Surrogate-model predictions

1. P63/mmc Dy(0001) on P63/mmc GaSe(0001): ML-predicted r²SCAN+rVV10 (remark: this method failed a lab check: work of separation) interface separation energy 1.55 J/m^2
2. tetragonal Mo2B (211) on top of half-Heusler LiAlSi (110): ML-predicted r²SCAN+rVV10 (remark: this method failed a lab check: work of separation) interface separation energy 2.87 J/m^2
3. orthorhombic YSi (001) on top of cubic GeTe (111): ML-predicted r²SCAN+rVV10 (remark: this method failed a lab check: work of separation) interface separation energy 1.5 J/m^2
4. face-centered cubic Al (111) on top of MAX-phase Zr2InN (0001): ML-predicted r²SCAN+rVV10 interface separation energy 3.48 J/m^2
5. cubic MgAg (111) on top of trigonal CaZn2As2 (10-11): ML-predicted r²SCAN+rVV10 (remark: this method failed a lab check: work of separation) interface separation energy 1.14 J/m^2
6. Pm-3m Sc3InN(110) on F-43m GaAs(110): ML-predicted r²SCAN+rVV10 (remark: this method failed a lab check: work of separation) interface separation energy 1.77 J/m^2
7. rhombohedral RbLuS2 (0001) on top of trigonal Er2O2Se (0001): ML-predicted r²SCAN+rVV10 interface separation energy 0.27 J/m^2
8. chalcopyrite CaGeN2 (110) on top of hexagonal MgTe (10-10): ML-predicted r²SCAN+rVV10 interface separation energy 0.68 J/m^2
9. CsCl-type YbPd (110) on top of hexagonal CuS (0001): ML-predicted r²SCAN+rVV10 interface separation energy 2.47 J/m^2
10. Cmc21 Rb2S3(010) on Pmc21 AlGaN2(100) [wurtzite (11-20)]: ML-predicted r²SCAN+rVV10 interface separation energy 0.74 J/m^2
11. Pnma Ni2Si(001) on R-3c Ba3W2O9(01-12): ML-predicted r²SCAN+rVV10 (remark: this method failed a lab check: work of separation) interface separation energy 0.99 J/m^2
12. P63/mmc MnAs(10-10) on Fm-3m TiN(100): ML-predicted r²SCAN+rVV10 interface separation energy 0.9 J/m^2
13. tetragonal ZrAl3 (001) on top of cubic NiAl (110): ML-predicted r²SCAN+rVV10 interface separation energy 3.01 J/m^2
14. orthorhombic Nb2B3 (111) on top of yellow TlI (001): ML-predicted r²SCAN+rVV10 (remark: this method failed a lab check: work of separation) interface separation energy 0.96 J/m^2
15. body-centered cubic Nb (100) on top of trigonal Te (10-10): ML-predicted r²SCAN+rVV10 (remark: this method failed a lab check: work of separation) interface separation energy 3.62 J/m^2
16. P-3m1 TiTe2(0001) on Pna21 ZnSiN2(100): ML-predicted r²SCAN+rVV10 (remark: this method failed a lab check: work of separation) interface separation energy 0.5 J/m^2